amorphous As oxynitride with 5% N by ML-DFT-r2SCAN (remark: a learned potential made the glass) → predicted band gap (tail states included) 2.90 eV
NdCo4Sn8 [I4/mmm] by ML-DFT-r2SCAN → shear modulus μ 50 GPa
MnTiO3 (manganese titanium oxide) [C2/c, monoclinic], (111) surface plane, from the bulk band edges by ML-DFT-HSE06 → ionisation energy 6.10 eV
Fe [P63/mmc, hexagonal], scandium dissolved at low concentration by ML-DFT-r2SCAN → ΔH_sol (elemental solute reference) 0.39 eV
PtGe in contact with 6H-SiC(0001) by ML-DFT-r2SCAN → interfacial energy per unit area (γ_int) 1.16 J m-2
Eu2Re6S11 [R-3c], interstitial H by an ML model of the study of a defect (r2SCAN, against HSE06's band edges) (remark: further charges may be stable) → defect formation energy E_f (EF at midgap, most favorable chemical potentials) 1.47 eV
Ag-Pt compound Ag7Pt3 [P63mc, hexagonal], (11-20) surface plane by ML-DFT-r2SCAN → specific surface energy 1.20 J m-2
amorphous Ta0.43Al0.37Y0.2O1.93 by ML-DFT-HSE06 (remark: a learned potential made the glass) → predicted band gap (tail states included) 5.00 eV
Ru(0001) on ZnO(11−20) (wurtzite structure) by ML-r2SCAN+rVV10 with HSE06 band edges → electron barrier height 0.18 eV
LaMnLuTe3 (lanthanum manganese lutetium telluride) [Pnma, orthorhombic] by ML-r2SCAN+rVV10 → average electron effective mass 0.98 m₀
Rb3Al2H9 (rubidium aluminum hydride) [P63/mmc, hexagonal] by ML-DFT-r2SCAN → average electron effective mass 0.58 m₀
SrCaFe2As2F2 [Cc, monoclinic], fluorine vacancy hopping, ion charge: -1, path: the easiest by ML-HSE06 on a learned potential's paths → activation energy for migration 1.23 eV
Al host with Tl solute at T = 650 K by ML-DFT-r2SCAN → free energy of grain boundary segregation -0.75 eV
CaSi in contact with GaAs(001) by ML-DFT-r2SCAN → interfacial energy per unit area (γ_int) -0.55 J m-2
Gd-Hg-Sn compound GdHg2Sn [P4/mmm, tetragonal] by ML-DFT-r2SCAN → predicted bandgap energy 0.00 eV
Ba3In2MoO9 (barium indium molybdenum oxide) [Cm, monoclinic], 300 K by ML-r2SCAN+U → kL (no isotope scattering) 2.20 W/m·K
Ra2LuRuO6 (radium lutetium ruthenium oxide) [Fm-3m, cubic] by ML-DFT-r2SCAN → predicted bandgap energy 0.91 eV
AcMg8ZnAs6N [P212121, orthorhombic], (101) surface plane, from the bulk band edges by ML-DFT-r2SCAN → ionisation energy 4.16 eV
In31RhTe16S32 [Cm, monoclinic] by ML-DFT-r2SCAN → effective mass of holes 4.8 m₀
Nb-Pd-Ga compound Nb3Pd2Ga2 [R-3m, rhombohedral] by ML-DFT-r2SCAN → ΔHf -0.33 eV atom⁻¹
SrNi3S9 (strontium nickel sulfide) [P21/m, monoclinic], 300 K by ML-DFT-r2SCAN → kL (no isotope scattering) 2.33 W/m·K
La2O2S(0001) covered by Cu2GeTe3(101) by ML-r2SCAN+rVV10 with HSE06 band edges (remark: this method failed a lab check) → electron barrier height 2.01 eV
Fe-Pd-Al compound FePdAl2 [P4/mmm, tetragonal], (100) surface plane by ML-DFT-r2SCAN → specific surface energy 2.03 J m-2
TlPbIO6 [P312, trigonal], (11-24) surface plane by ML-DFT-r2SCAN → specific surface energy 0.39 J m-2
K2PbIn2O6 (potassium lead indium oxide) [C2/m, monoclinic] by ML-DFT-r2SCAN → average electron effective mass 0.41 m₀
Be2TeSe [R3m, rhombohedral], Te_i center, in the growth regime where the defect forms most readily by ML-r2SCAN+rVV10 with HSE06 band edges (remark: further charges may be stable) → formation energy with the Fermi level at midgap 4.53 eV
NaAlSe2 (sodium aluminum selenide) [Pm, monoclinic] by ML-DFT-r2SCAN → average electron effective mass 0.28 m₀
Sn(SeO3)2 [Pa-3, cubic] by ML-DFT-HSE06 → clamped-ion dielectric permittivity ε(∞) 3.08
Y2AlO6 (yttrium aluminum oxide) [C2/c, monoclinic], neutral V_O center, O-rich limit by ML-DFT-r2SCAN → formation enthalpy -0.10 eV
amorphous Ni0.83N0.12Ge0.05 by ML-DFT-r2SCAN (remark: a learned potential made the glass) → formation energy E_f 0.09 eV atom⁻¹
NiTi2V2N3 [Pmmn] by ML-DFT-PBEsol → shear modulus μ 153 GPa
BaNdZn3FeO7 [P63mc, hexagonal] by ML-DFT-HSE06 (remark: 4f levels left out) → predicted bandgap energy 3.79 eV